Machine-learning estimates, not calculations

surrogate DFT-HSE06 run on ordered Hf₀.₅Zr₀.₅O₂ in Pc, substitutional Mn impurity at the Zr site complexed with a substitutional Ti impurity at the Zr site, an ordered alloy finished: pair binding energy for (Mn_{Zr}-Ti_{Zr})⁻⁴ formed from Mn_{Zr}⁻³ + Ti_{Zr}⁻¹ (isolated defects minus complex) = -0.23 eV
estimated DFT-HSE06 run on cubic AsB in F4̄3m, substitutional C impurity at the As site complexed with a substitutional Fe impurity at the B site finished: pair binding energy for Fermi level at the valence band maximum (isolated defects minus complex) = 1.19 eV
surrogate DFT-HSE06 run on TeZn, substitutional In impurity at the Zn site complexed with the Li interstitial finished: pair binding energy for neutral pair from neutral constituents (isolated defects minus complex) = -0.04 eV
surrogate DFT-HSE06 run on wurtzite GaN in P63mc, Ge on Ga's site next to Y on Ga's site finished: pair binding energy for (Ge_{Ga}-Y_{Ga})⁺¹ formed from Ge_{Ga}⁺¹ + Y_{Ga}⁰ (isolated defects minus complex) = 0.06 eV
ML-DFT-HSE06 run on rutile O₂Sn in P4₂/mnm, substitutional F impurity at the O site complexed with the Cr interstitial finished: pair binding energy for Fermi level at the conduction band minimum (isolated defects minus complex) = 0.25 eV
estimated DFT-HSE06 run on α-quartz O₂Si, F interstitial complexed with the Na interstitial finished: pair binding energy for (Fᵢ-Naᵢ)⁻² formed from Fᵢ⁻¹ + Naᵢ⁻¹ (isolated defects minus complex) = -0.08 eV
ML-estimated DFT-HSE06 run on AsGa, substitutional Li impurity at the Ga site complexed with a substitutional N impurity at the As site finished: pair binding energy for (Li_{Ga}-N_{As})⁰ formed from Li_{Ga}⁰ + N_{As}⁰ (isolated defects minus complex) = 0.67 eV
ML-estimated DFT-HSE06 run on 2H-Se₂W, substitutional Cd impurity at the W site complexed with the K interstitial finished: pair binding energy for (Cd_{W}-Kᵢ)⁻¹ formed from Cd_{W}⁻² + Kᵢ⁺¹ (isolated defects minus complex) = 0.92 eV
ML-estimated DFT-HSE06 run on GaInO₄Zn in P2/m, substitutional Cd impurity at the In site complexed with an In vacancy, an ordered alloy finished: pair binding energy for (Cd_{In}-V_{In})⁻¹ formed from Cd_{In}⁻¹ + V_{In}⁰ (isolated defects minus complex) = 0.24 eV
surrogate DFT-HSE06 run on diamond-cubic Ge in Fd-3m, O on Ge's site next to interstitial N finished: pair binding energy for (O_{Ge}-Nᵢ)⁻¹ formed from O_{Ge}⁰ + Nᵢ⁻¹ (isolated defects minus complex) = 1.86 eV
ML-estimated DFT-HSE06 run on β-Ga₂O₃ in C2/m, substitutional Nb impurity at the Ga site complexed with the Mn interstitial finished: pair binding energy for (Nb_{Ga}-Mnᵢ)⁺² formed from Nb_{Ga}⁺¹ + Mnᵢ⁺¹ (isolated defects minus complex) = -0.2 eV
ML-predicted DFT-HSE06 run on alpha-quartz GeO2 in P3121, C on Ge's site next to interstitial F finished: pair binding energy for (C_{Ge}-Fᵢ)⁺¹ formed from C_{Ge}⁰ + Fᵢ⁺¹ (isolated defects minus complex) = 1.54 eV
surrogate DFT-HSE06 run on monoclinic O₂Zr in P2₁/c, substitutional Ta impurity at the Zr site complexed with the Li interstitial finished: pair binding energy for neutral pair from neutral constituents (isolated defects minus complex) = 0.31 eV
ML-predicted DFT-HSE06 run on HfO₂ in Pca2₁, substitutional Lu impurity at the Hf site complexed with a substitutional Ta impurity at the Hf site finished: pair binding energy for (Lu_{Hf}-Ta_{Hf})⁻³ formed from Lu_{Hf}⁻¹ + Ta_{Hf}⁻² (isolated defects minus complex) = -0.07 eV
estimated DFT-HSE06 run on GaP, P vacancy complexed with the Be interstitial finished: pair binding energy for (V_{P}-Beᵢ)⁻¹ formed from V_{P}⁻¹ + Beᵢ⁰ (isolated defects minus complex) = 2.04 eV
estimated DFT-HSE06 run on alpha-Al₂O₃, substitutional Ag impurity at the Al site complexed with a substitutional Fe impurity at the Al site finished: pair binding energy for Fermi level in the middle of the gap (isolated defects minus complex) = 0.3 eV
ML-predicted DFT-HSE06 run on InP, substitutional Ga impurity at the P site complexed with the Mn interstitial finished: pair binding energy for neutral pair from neutral constituents (isolated defects minus complex) = 1.54 eV
surrogate DFT-HSE06 run on 2H-S₂W, substitutional F impurity at the S site complexed with the F interstitial finished: pair binding energy for Fermi level at the conduction band minimum (isolated defects minus complex) = 0.51 eV
ML-DFT-HSE06 run on beta-N₄Si₃, substitutional Ta impurity at the Si site complexed with a substitutional Zr impurity at the Si site finished: pair binding energy for (Ta_{Si}-Zr_{Si})⁻³ formed from Ta_{Si}⁻¹ + Zr_{Si}⁻² (isolated defects minus complex) = 0.29 eV
surrogate DFT-HSE06 run on CaF2 in Fm-3m, As on F's site next to Ta on Ca's site finished: pair binding energy for (As_{F}-Ta_{Ca})⁺² formed from As_{F}⁰ + Ta_{Ca}⁺² (isolated defects minus complex) = 2.74 eV
ML-estimated DFT-HSE06 run on HfO₄Si in I4₁/amd, substitutional Br impurity at the O site complexed with a substitutional Cd impurity at the Si site finished: pair binding energy for (Br_{O}-Cd_{Si})⁻¹ formed from Br_{O}⁺¹ + Cd_{Si}⁻² (isolated defects minus complex) = 1.53 eV
estimated DFT-HSE06 run on 2H-MoS₂, substitutional Be impurity at the Mo site complexed with the Ni interstitial finished: pair binding energy for (Be_{Mo}-Niᵢ)⁻¹ formed from Be_{Mo}⁻² + Niᵢ⁺¹ (isolated defects minus complex) = 1.56 eV
ML-DFT-HSE06 run on Si, substitutional F complexed with the Cu interstitial finished: pair binding energy for neutral pair from neutral constituents (isolated defects minus complex) = 1.74 eV
surrogate DFT-HSE06 run on zinc-blende SiGe in F-43m, In on Ge's site next to Nb on Si's site, an ordered alloy finished: pair binding energy for (In_{Ge}-Nb_{Si})⁰ formed from In_{Ge}⁻¹ + Nb_{Si}⁺¹ (isolated defects minus complex) = 0.63 eV
surrogate DFT-HSE06 run on tetragonal SrTiO3 in I4/mcm, As on O's site next to interstitial Be finished: pair binding energy for neutral pair from neutral constituents (isolated defects minus complex) = 1.66 eV
surrogate DFT-HSE06 run on cubic diamond (C), substitutional F complexed with substitutional N finished: pair binding energy for (F_{C}-N_{C})⁻¹ formed from F_{C}⁻¹ + N_{C}⁰ (isolated defects minus complex) = 4.85 eV
ML-DFT-HSE06 run on wurtzite BeO in P6₃mc, substitutional Ga impurity at the Be site complexed with a substitutional Li impurity at the Be site finished: pair binding energy for neutral pair from neutral constituents (isolated defects minus complex) = 7.6 eV
ML-predicted DFT-HSE06 run on h-BN, substitutional As impurity at the B site complexed with a substitutional F impurity at the N site finished: pair binding energy for (As_{B}-F_{N})⁻² formed from As_{B}⁰ + F_{N}⁻² (isolated defects minus complex) = 3.9 eV
ML-predicted DFT-HSE06 run on 4H-CSi, substitutional As impurity at the C site complexed with a substitutional As impurity at the C site finished: pair binding energy for (As_{C}-As_{C})⁺² formed from As_{C}⁺¹ + As_{C}⁺¹ (isolated defects minus complex) = -0.53 eV
ML-estimated DFT-HSE06 run on AlN, Cl interstitial complexed with the Cr interstitial finished: pair binding energy for (Clᵢ-Crᵢ)⁺¹ formed from Clᵢ⁰ + Crᵢ⁺¹ (isolated defects minus complex) = 1.09 eV
ML-estimated DFT-HSE06 run on OZn, substitutional Cl impurity at the O site complexed with the F interstitial finished: pair binding energy for neutral pair from neutral constituents (isolated defects minus complex) = 2.69 eV
ML-predicted DFT-HSE06 run on MgO in Fm-3m, Y on Mg's site next to interstitial Mg finished: pair binding energy for (Y_{Mg}-Mgᵢ)⁰ formed from Y_{Mg}⁰ + Mgᵢ⁰ (isolated defects minus complex) = 0.91 eV